formula; symmetry; case; functional; remark; result
junction between InP1−xSbx (x = 0.25) and ZnSe1−xTex (x = 0.875) grown on GaSb(110); -; -; ML-HSE06 + SOC; this method failed a lab check; electron barrier from InP0.75Sb0.25 into ZnSe0.125Te0.875 1.05 eV
TaNb7Sn40Ir4Ru28; P4/mmm; -; ML-r2SCAN; -; intraband plasma frequency 2.40 eV
Gd2(CN2)3; R-3c; -; ML-r2SCAN; -; electron band mass 3.7 m0
P4/nmm LaCuOSe(101) on I-42m Cu2CdSiTe4(001); -; -; ML-r²SCAN+rVV10; this method failed a lab check; work of separation 0.72 J/m2
Na2CePa2Se6; P-1; -; ML-HSE06; -; estimated energy band gap 0.79 eV
BaFe4O7; C2/c; (001) facet, from the bulk band edges; ML-r2SCAN; -; ionization potential (IP) 5.54 eV
LaInGe2; P-3m1; -; ML-r2SCAN; -; room-temperature resistivity 54 μΩ·cm
CdZn4Se4S; Imm2; Al on Zn's site; ML-HSE06; further charges may be stable; (0/+1) defect level above the top of the valence band 2.28 eV
PtRh3; Pm-3m; Pt_Rh + Rh_Pt antisite pair, charge: 0; ML-r2SCAN; -; site-exchange energy for two neighboring atoms 0.29 eV
Fm-3m Ar(110) on R-3c LaAlO3(11-20); -; -; ML-r²SCAN+rVV10 with HSE06 band edges; -; hole barrier from Ar into LaAlO3 -3.82 eV
Cu2ScMg3P4; P-4m2; -; ML-r2SCAN; -; intraband plasma frequency 3.26 eV
amorphous Si46B22La18Al14 oxynitride with 50% N; -; -; ML-r2SCAN; a learned potential made the glass; static dielectric constant ε0 10.5
amorphous Hf0.63Si0.19Bi0.18Ox; -; -; ML-r²SCAN+rVV10; a learned potential made the glass; E 106 GPa
AcHoO2Cl2; P4mm; (100) facet; ML-r²SCAN+rVV10; -; surface energy γ 0.97 J/m2
KCaGd4YO5Cl6; P3; point defect Rh_K; ML-r²SCAN with HSE06 band edges; further charges may be stable; (-1/0) defect level above the top of the valence band 1.05 eV
Zn2Ge2SbAs3; C2; (110) surface; ML-r²SCAN+rVV10; -; ionization potential (IP) 4.82 eV